Estimated by a model fitted to DFT

Q: What does surrogate r2SCAN+rVV10 give for a film of pentatungsten trisilicide (110) on lanthanum bismuthide (100)?
A: The interface separation energy is 1.9 J/m2.

Task: estimate the surrogate r2SCAN+rVV10 result for a film of Co2FeAl(100) on NaTmS2(10-14) (remark: this method failed a lab check: work of separation).
Answer: interface separation energy 2 J/m2